Machine-learning estimates, not calculations

- wurtzite AlN, nearest-neighbor pair of substitutional yttrium on the aluminum sublattice and sulfur substituting for nitrogen: estimated HSE06 (remark: shallow levels aren't counted) energy of the 0/-1 transition above the valence band top 5.6 eV
- 4H-SiC, V_C-Na_i complex: ML-predicted HSE06 pair binding energy for a Fermi level at the valence band's top -0.33 eV
- monoclinic HfO2 in P21/c, nearest-neighbour configuration of one Ni atom in an interstitial position and the V_O defect: ML-HSE06 pair binding energy (v_O(0) + Ni_i(0) → v_O–Ni_i(0)) 1.09 eV
- α-Al2O3, Ge_Al-Sn_Al complex: estimated HSE06 (remark: shallow levels aren't counted) energy of the +2/0 transition above the valence band top 4.99 eV
- diamond cubic Si in Fd-3m, Te on Si's site next to interstitial Mn: surrogate HSE06 binding energy (positive if they attract) (Te_Si(+1) + Mn_i(0) → Te_Si–Mn_i(+1)) 0.92 eV
- HfZrO4 in Pc, sodium on the hafnium site beside an I_O substitution, an ordered alloy: ML-estimated HSE06 (remark: shallow levels aren't counted) transition level above valence band (0/-2) 1.97 eV